## UAg8Se6 (R-3, No. 148)
ML-r2SCAN meta-GGA results
predicted band gap: 0.4 eV

## Ba2ZrS4(001) deposited on ZnO(11-20)
ML-r2SCAN+rVV10 with HSE06 band edges results
valence offset (film less substrate): 0.8 eV

## CsCaFe3O6 (P21)
ML-HSE06 hybrid DFT results
energy of formation: -2.0 eV/atom

## amorphous (ZrO2)0.451(TiO2)0.431(ZnO)0.092(Ga2O3)0.026
ML-r2SCAN+rVV10 results
remark: a learned potential made the glass
density: 4.9 g/cm³

## FeMg2AgTe4 (I-42m, No. 121), Ag_Mg
ML-HSE06 hybrid DFT results
remark: further charges may be stable
transition level above valence band (+1/0): 0.0 eV

## Ni2In on InAlP2(001)
ML-r2SCAN meta-GGA results
interface energy: 0.1 J/m²

## Os(0001) on Si2N2O(110) (sinoite structure)
ML-r2SCAN+rVV10 with HSE06 band edges results
electron barrier: 4.3 eV

## AuFe3N(100) surface (Pm-3m, No. 221)
ML-RPBE results
adsorption energy of O by RPBE: 0.0 eV

## SnGaAgO2(001) surface (I212121, No. 24)
ML-r2SCAN+rVV10 results
surface energy: 0.7 J/m2

## Bi3Ba4LiO11 (P21/m, No. 11)
ML-r2SCAN+rVV10 results
bulk modulus: 101 GPa

## Sn in Mo at 650 K
ML-r2SCAN meta-GGA results
free energy of segregation to grain boundaries: -0.9 eV

## AuGa2 on 3C-SiC(100)
ML-r2SCAN meta-GGA results
interface energy: 1.4 J/m²